At the ML-r2SCAN+rVV10 level, the titanium nitride (001)–dimolybdenum carbide (111) (ζ-Fe2N type) interface (remark: this method failed a lab check) shows a work of separation of 2.7 J/m².

According to ML-r2SCAN+rVV10, Cd(0001) on Sr-ended SrZrO3(010) (orthorhombic perovskite structure) (remark: this method failed a lab check) has a work of separation of 0.7 J/m².

At the ML-r2SCAN+rVV10 level, the CuZn (110)–magnesium orthosilicate (100) (olivine type) interface (remark: this method failed a lab check) shows a work of separation of 0.9 J/m².

At the ML-r2SCAN+rVV10 level, the gold (001)–sodium chloride (001) (rock salt type) interface (remark: this method failed a lab check) shows a work of separation of 0.4 J/m².

According to ML-r2SCAN+rVV10, the Cu$_{3}$Au (111)–sodium tantalate (001) (orthorhombic perovskite type) interface (remark: this method failed a lab check) has a work of separation of 0.8 J/m².

At the ML-r2SCAN+rVV10 level, the aluminum (111)–indium tantalate (010) (wolframite type) interface (remark: this method failed a lab check) shows a work of separation of 1.6 J/m².

According to ML-r2SCAN+rVV10, Ni(001) on KTaO3(110) (cubic perovskite structure) (remark: this method failed a lab check) has a work of separation of 1.4 J/m².

According to ML-r2SCAN+rVV10, the thallium (0001)–niobium nitride (001) (rock salt type) interface (remark: this method failed a lab check) has a work of separation of 1.0 J/m².

According to ML-r2SCAN+rVV10, the osmium (0001)–zinc oxide (11−20) (wurtzite type) interface (remark: this method failed a lab check) has a work of separation of 1.8 J/m².

According to ML-r2SCAN+rVV10, the cobalt aluminide (110)–sodium chloride (001) (rock salt type) interface (remark: this method failed a lab check) has a work of separation of 0.3 J/m².

According to ML-r2SCAN+rVV10, the copper (111)–Ti-terminated Ti$_{2}$AlC (0001) (211 MAX type) interface (remark: this method failed a lab check) has a work of separation of 4.3 J/m².

According to ML-r2SCAN+rVV10, AgMg(110) on LaInO3(100) (orthorhombic perovskite structure) (remark: this method failed a lab check) has a work of separation of 1.6 J/m².